# Output of a DFT surrogate (not calculations)

Compound	Symmetry	Theory	Remark	Result
La8 Os7 Rh1 Sb16	P1	ML-r2SCAN, quasi-harmonic to first order	-	r2SCAN-calculated average linear thermal expansivity at T = 300 K 8.5 10⁻⁶/K
cubic gallium nitride (110)/B1 potassium iodide (110) stack	-	ML-r2SCAN+rVV10 with HSE06 band edges	-	VBO (film relative to the substrate) 0.50 eV
Hf5 La1 Na1 Pt3 S12	R-3m	ML-DFT-PBEsol	-	estimated bandgap 0.00 eV
In0.375Al0.625As0.6875Sb0.3125/Al0.3125Ga0.6875As0.6875P0.3125 on InP(001)	-	ML-HSE06+SOC	this method failed a lab check	CBO (second layer relative to the first layer) -0.18 eV